These calculated values have been blurred a little, so none is exact.

System: the Si0.40625Ge0.5Sn0.09375/Ge interface, strained to Ge (001); functional: approximate HSE06+SOC; valence-band offset (Si0.40625Ge0.5Sn0.09375 minus Ge): about -0.19 eV.
The approximate HSE06+SOC number for the valence-band offset (In0.6875Ga0.3125As0.625Sb0.375 minus GaSb) of the In0.6875Ga0.3125As0.625Sb0.375/GaSb interface, strained to GaSb (001) is about -0.17 eV.
At the approximate HSE06+SOC level, the valence-band offset (AlSb minus In0.3125Al0.25Ga0.4375As0.125Sb0.875) for the AlSb/In0.3125Al0.25Ga0.4375As0.125Sb0.875 interface, strained to AlAs0.125Sb0.875 (001) is -0.4 eV.
In this work, the valence-band offset (Hg0.6875Cd0.3125S minus CdS) for the Cd0.3125Hg0.6875S/CdS interface, strained to Hg0.6875Mg0.3125S (001) at the approximate HSE06+SOC level is about 0.3 eV.
This section concerns In0.1875Ga0.8125As/In0.4375Al0.5625As0.4375P0.5625 on GaAs(001), whose valence-band offset (In0.1875Ga0.8125As minus In0.4375Al0.5625As0.4375P0.5625) in approximate HSE06+SOC is 0.48 eV.
For the Hg0.5625Cd0.4375S0.375Te0.625/Hg0.5Cd0.5Se0.625Te0.375 interface, strained to GaSb (110), the valence-band offset (Hg0.5625Cd0.4375S0.375Te0.625 minus Hg0.5Cd0.5Se0.625Te0.375) at the approximate HSE06+SOC level of theory is 0.16 eV.
The predicted valence-band offset (Hg0.25Cd0.75Te minus CdSe0.375Te0.625) for the Cd0.75Hg0.25Te/CdTe0.625Se0.375 interface, strained to CdTe (001), using approximate HSE06+SOC, is about 0.03 eV.
